Estimates, from a fitted model

Columns: ML-estimated band gap [eV]; ML-estimated bulk modulus [GPa]; ML-estimated enthalpy of formation ΔH_f [eV atom⁻¹]
K3As0.8N0.2: 0.9, 15.3, -0.37
AgNi2BP2H2O10: 4.1, 86, -1.86
orthorhombic Ca3MoO5Cl2 (Pnma, #62): 4.0, 47.9, -2.79
PrI3O12 (P63/m): 3.5, 42.2, -0.80
CsTbZnS3: 3.3, 31.7, -1.79
GaAg2RhO4: 2.0, 156, -1.08
orthorhombic Pb0.8Sn0.2Cl2 (Pnma, #62): 4.0, 31.5, -1.21
Cd0.5In2.25Au0.025Ag0.225Te4: 0.74, 28.3, -0.40
Ba9Ni8O24: 1.0, 102, -1.95
SbSn2I3SeS: 1.6, 20.8, -0.39
S0.1Te0.9: 0.54, 20.0, -0.01
In1.85Cu0.1Se2.9: 1.4, 33.8, -0.61
Mn0.1GaFe0.9O3: 2.3, 202, -1.98
K2Ni4W7O20: 1.4, 173, -1.90
Sb0.1Bi1.9S3: 1.3, 36.4, -0.30
Hg0.2Fe0.8Cr2O4: 2.2, 186, -2.09